Estimated by a model fitted to DFT

We ran ML-predicted r2SCAN+rVV10 on a film of R-3m Bi4Se3(0001) on R-3c TeO3(0001) (remark: this method failed a lab check: work of separation) and found that its work of separation is 1.9 J/m².

When a film of C2/m Nb2Se(100) on P4/mmm TiAl(001) is calculated with ML-predicted r2SCAN+rVV10, the work of separation is 3.3 J/m².

When Pnma GeSe(100) on P21/c Pb2O3(10-2) is calculated with ML-predicted r2SCAN+rVV10, the work of separation is 0.8 J/m².

We ran ML-predicted r2SCAN+rVV10 on Cmcm TaB(010) on Pnma FeB(001) and found that its work of separation is 4.4 J/m².

We ran ML-predicted r2SCAN+rVV10 on a film of P-6m2 NbN(10-10) on I4/mcm Ni2B(101) and found that its work of separation is 2.5 J/m².

We ran ML-predicted r2SCAN+rVV10 on a film of I4/mmm TaNi2(001) on Cmce LaOS(201) (remark: this method failed a lab check: work of separation) and found that its work of separation is 1.9 J/m².

When a film of Fd-3m SrPd2(110) on R3m NiS(02-21) is calculated with ML-predicted r2SCAN+rVV10, the work of separation is 2.1 J/m².

When Be(0001) on ilmenite-structured MgTiO3(0001) is calculated with ML-predicted r2SCAN+rVV10 (remark: this method failed a lab check: a work of adhesion's change between two substrates), the work of separation is 0.6 J/m².

We ran ML-predicted r2SCAN+rVV10 on a film of P6_3/mcm Mn5Ge3(10-10) on Pm-3m SrMg(100) and found that its work of separation is 2 J/m².

We ran ML-predicted r2SCAN+rVV10 on Ir(111) on B-ended Mo2B(001) (CuAl2 structure) (remark: this method has passed no lab check, and failed one on pairs that react) and found that its work of separation is 4.8 J/m².

We ran ML-predicted r2SCAN+rVV10 on a film of P-42_1c Pd4S(110) on Pm-3m NbO(100) and found that its work of separation is 3.9 J/m².

When P63/mmc Dy(10-10) on Fm-3m KI(100) is calculated with ML-predicted r2SCAN+rVV10 (remark: this method failed a lab check: work of separation), the work of separation is 0.4 J/m².

When Al3Sc(111) on orthorhombic perovskite-structured LaInO3(001) is calculated with ML-predicted r2SCAN+rVV10 (remark: this method failed a lab check: a work of adhesion's change between two substrates), the work of separation is 2.2 J/m².

We ran ML-predicted r2SCAN+rVV10 on Im-3m Li(100) on Cmcm ScSi(001) and found that its work of separation is 1.5 J/m².

When a film of F-43m NbRuSb(100) on Pnnm RuSb2(010) is calculated with ML-predicted r2SCAN+rVV10, the work of separation is 2 J/m².

When a film of P-3m1 BaMg2As2(10-11) on P-3m1 Mg3Sb2(01-11) is calculated with ML-predicted r2SCAN+rVV10, the work of separation is 0.6 J/m².

When a film of Fm-3m VN(100) on I4/mcm Ta2B(001) is calculated with ML-predicted r2SCAN+rVV10, the work of separation is 4.1 J/m².

We ran ML-predicted r2SCAN+rVV10 on a film of Fm-3m LaTe(100) on I4/mcm Mo5Ge3(110) and found that its work of separation is 1.9 J/m².

We ran ML-predicted r2SCAN+rVV10 on a film of Fm-3m Au(111) on Pnma Sb2Se3(101) (remark: this method failed a lab check: work of separation) and found that its work of separation is 0.7 J/m².

We ran ML-predicted r2SCAN+rVV10 on a film of P4/mmm K2PdCl4(201) on P4_2/nmc ZrO2(100) and found that its work of separation is 0.6 J/m².

We ran ML-predicted r2SCAN+rVV10 on a film of Fdd2 Ag2O3(110) on P4_2/mnm TiO2(110) and found that its work of separation is 1.2 J/m².

When a film of Fm-3m Pd(111) on Pnnm InS(010) is calculated with ML-predicted r2SCAN+rVV10 (remark: this method failed a lab check: work of separation), the work of separation is 2.3 J/m².

We ran ML-predicted r2SCAN+rVV10 on a film of P4/mmm TiAl(110) on Pm-3m CsCl(110) (remark: this method failed a lab check: work of separation) and found that its work of separation is 0.4 J/m².

When a film of I4/m Ba2CaWO6(110) on P4_2/mnm GeO2(100) is calculated with ML-predicted r2SCAN+rVV10, the work of separation is 0.9 J/m².